Approximate values from a learned model for real and hypothetical materials (not simulated directly)

We ran ML-r2SCAN with HSE06 band edges on a phosphorus antisite on the boron site in B3AlP4 [P-4m2] (remark: further charges may be stable) and found that its trap level Et − Ev (1+/0) is 1.29 eV.
When Cu on Lu's site in Lu(SeO3)F [P21/m] is calculated with ML-HSE06 (remark: further charges may be stable), the trap level Et − Ev (1+/0) is 0.01 eV.
When Hf2ZnIr [P2_1/m] is calculated with ML-r²SCAN, the predicted band gap is 0.00 eV.
When a neutral missing tellurium atom in AgPt2Te4 [P2/m] (at the Te-rich extreme) is calculated with ML-r2SCAN+rVV10, the defect formation enthalpy ΔHf is 1.78 eV.